Learned estimates of DFT results for materials that may not exist:

Within ML-r2SCAN+U, SrCo$_2$O(PO$_4$)$_2$ [C2] (at T = 300 K) is found to have a frequency below which heat is carried (50%) of 55.7 cm-1.
Sr$_4$AgAuN$_2$ [Amm2] was studied in ML-r²SCAN, where its interband ε2 (1.5 eV) equals 11.8.
La2Ni12P7 [P-6] was studied in ML-r²SCAN, where its elastic constant (C33) equals 265 GPa.
AcBiV$_2$O$_8$ [I4$_1$/a] was studied in ML-r²SCAN, where its estimated gap slope with log volume equals 0.85 eV.
AgScOS [Cm] was studied in ML-r2SCAN shifted to the HSE06 gap, where its onset of direct absorption at 1 per μm equals 3.01 eV.
P63/mmc La(0001) on I41/amd HfSiO4(100) was studied in ML-r2SCAN+rVV10, where its interface dipole equals -0.16 eV.
Within ML-r2SCAN+U, Bi$_3$Fe$_2$SbO$_{10}$ [Pnnm] is found to have a Young's modulus of 130 GPa.
SrAgZnF$_6$ [P$\bar{1}$] was studied in ML-r²SCAN, where its hole density of states mass equals 12.6 m_e.
CrPd$_2$Au [P4/mmm] was studied in ML-r²SCAN, where its rms Fermi velocity equals 4.65 ×10⁵ m/s.
Within ML-r2SCANh, Cr$_{18}$Ga$_3$Al$_{20}$As$_{19}$S$_{20}$ [Cm] is found to have a volume of 20.1 Å³ per atom.
Within ML-r2SCAN+rVV10, Y5MnSb6 [Ama2] is found to have a states at Fermi level with spin-orbit coupling of 0.238 per eV per atom.
Hg$_3$Cd$_2$Sn [R$\bar{3}$m] was studied in ML-r²SCAN, where its cohesive energy equals 1.67 eV/atom.
BaIr2Ge2 [I4/mmm] was studied in ML-r²SCAN, where its reflectance (dip in reflectance) equals 37.5 %.
Within ML-r²SCAN, IrRh4Ge5 [P4/mmm] is found to have a unscreened plasma energy of free electrons of 5.20 eV.
Within ML-r2SCAN+rVV10 with HSE06 band edges, the γ-Mg$_2$GeO$_4$(110)/cubic La$_2$Hf$_2$O$_7$(110) interface is found to have a conduction offset (film less substrate) of -1.59 eV.
NaCoCrF$_6$ [P321] was studied in ML-r2SCAN+U, where its hole density of states mass equals 24.8 m_e.
Within ML-r²SCAN, TaPt$_3$ [I4/m] is found to have an interband ε2 (1 eV) of 25.4.
Ca(O$_2$)Br [C2/m] was studied in ML-r2SCAN shifted to the HSE06 gap, where its birefringence at long wavelengths equals 0.71.
La$_3$NiGa$_2$ [P$\bar{3}$m1] was studied in ML-r²SCAN, where its interband ε2 (3 eV) equals 11.7.
Within ML-r²SCAN, Ta$_2$Br$_3$O$_2$F$_3$ [P2$_1$/m] is found to have a vibrational free energy (200 K) of 23.0 meV/atom.
Pa$_2$Pt [I4/mmm] was studied in ML-r²SCAN, where its elastic constant (C66) equals 42.8 GPa.
Mg$_2$PtFe$_6$ [P$\bar{3}$m1] was studied in ML-r²SCAN, where its mean interband ε2 from 800 to 2500 nm equals 41.9.
Within ML-r²SCAN, Ni$_8$Fe [P$\bar{6}$2m] is found to have a resistivity times mean free path along best axis of 6.61 ×10⁻¹⁶ Ω m².
Within ML-r²SCAN, Bi$_3$ZrO$_6$ [Im$\bar{3}$m] is found to have an absorption of a small sphere in water (700 to 1350 nm) of 14.9 μm²/μm³.